Output of a DFT surrogate for materials that may not exist (not simulated directly)

ML-HSE06 gives Ge2O2F3 (P-1) an ε_∞ of 2.9. an ML model of the study of adsorption in HSE06+D4 (starting from r2SCAN's structures) predicts that the (110) surface of Eu2InGe (Pbcm) has an energy of adsorption of oxygen from D4-corrected HSE06 of -1.7 eV. ML-BEEF-vdW, on RPBE's structures predicts that the Pt18InCr3Ta10 (011) surface (Pmmm) has a S adsorption energy (BEEF-vdW) of -2.4 eV. ML-DD-RSH-CAM predicts that substitutional Cd on the Y site (CdY) in YB3O6 (Ibam) (remark: further charges may be stable) has an E(+1/0) - E_VBM of 1.3 eV. ML-r2SCAN+rVV10 predicts that CdMnAl4Se8 (P-1) has an effective mass of a hole (m*_h) of 5 m_0. ML-r2SCAN+rVV10 gives bilayer Mo3Se4 (remark: this method failed a lab check) a work of adhesion of 0.36 J/m2. an ML model of the study of a defect (r2SCAN+rVV10, against HSE06's band edges) gives substitutional Sb on the Si site (SbSi) in SiTeS (P2_1/c) (remark: further charges may be stable) an E_f(defect) at E_F = (E_V + E_C)/2 for the most favorable chemical potentials of 1.3 eV. ML-r2SCAN+U+rVV10 and HSE06 predicts that Ta2FeO7Se2Cl3 (P2_1/m) has a total (electronic + ionic) dielectric constant of 14. ML-r2SCAN+rVV10 gives the HgCe3O (100) surface (Pm-3m) a WF of 2.8 eV. ML-r2SCAN predicts that the Sc7Mg3GeC3N3 (10-10) surface (P6_3/mmc) has a WF of 3.1 eV. ML-r2SCAN+rVV10 predicts that Ra3Se2S (P-3m1) (remark: without LO-TO splitting) has an ω_max(Γ) of 181 cm^-1. ML-r2SCAN+rVV10 predicts that amorphous Si21.8Zr9.3Al7.8O35.4N25.7 (remark: a learned potential made the glass) has an E_form of -2.3 eV atom⁻¹. ML-r2SCAN+rVV10 with HSE06 band edges predicts that substitutional In on the Zn site (InZn) in ZnMgTe2 (P-4m2) (defect formation energy minimized over growth conditions) (remark: further charges may be stable) has a midgap formation energy of 0.3 eV. ML-PBEsol gives Au2Pd5Se8S4 (Pmc2_1) an estimated band gap of 0.0 eV. ML-r2SCAN, quasi-harmonic to first order predicts that Sc3O3N (P6_3/m) has an average linear CTE at 300 K (r2SCAN) of 7 ppm/K. ML-r2SCAN, quasi-harmonic to first order predicts that Fe2ScB2 (I4/mmm) has an average linear CTE at 300 K (r2SCAN) of 7 ppm/K.